Source of all values: a machine-learned model estimating the named method's output, not calculations or measurements. Some random noise has been added.

At the ML-estimated r2SCAN level, the segregation energy (energy change on moving the dopant from inside the semiconductor to its most stable interface site) for the Pt_i defect at the boundary between SiGe(001) and a film of Yb3Si5 (remark: an idealized interface) is -4.0 eV.
Here the interface segregation energy (lowest-energy interface site minus semiconductor bulk site) for the Er3Si5/Ge(110) heterointerface hosting N substituting for Ge (remark: an idealized interface) is given by ML-estimated r2SCAN as about -2.5 eV.
For reference, the ML-estimated r2SCAN bulk-to-interface segregation energy for one Zn atom in an interstitial position located at the Si(001)/NiAs2 boundary (remark: an idealized interface) is about -1.9 eV.
For a system consisting of Se on the Si sublattice at the interface that SiGe(110) forms with W (remark: an idealized interface), the ML-estimated r2SCAN interface segregation energy is -1.9 eV.
Note that the ML-estimated r2SCAN segregation energy (energy change on moving the dopant from inside the semiconductor to its most stable interface site) for interstitial W at the interface of amorphous Ti0.8Si0.2O2 on SiGe(001) (remark: an idealized interface; a learned potential made the glass) is -0.8 eV.
In ML-estimated r2SCAN, the dopant segregation energy (best interface site relative to the semiconductor interior, negative if the interface is preferred) associated with an extra Zn atom between lattice sites at the plane of contact between Er and Si(111) (remark: an idealized interface) is about -2.7 eV.
What does ML-estimated r2SCAN give for the bulk-to-interface transfer energy (dopant energy at the best interface site minus that in the semiconductor) of the S_Si substitutional defect where Mo3P (relaxed from COD 4333614) meets Si(111) (remark: an idealized interface)? about -1.9 eV.
ML-estimated r2SCAN puts the best-site segregation energy (interface minus semiconductor interior) for the O_i defect in the interfacial region of TiAl/Si(111) (remark: an idealized interface) at -0.71 eV.
This section concerns C at a site normally held by Ge at an interface site in the NbGe2 (CrSi2 type)/Ge(110) stack (remark: an idealized interface), whose interface segregation energy (referenced to the dopant inside the semiconductor, negative if the best interface site attracts it) in ML-estimated r2SCAN is -0.4 eV.
